Cu<sub>3</sub>Ga<sub>2</sub>Al<sub>9</sub>O<sub>18</sub> (space group No. 2) by ML-r²SCAN => effective mass (holes) 5.4 mₑ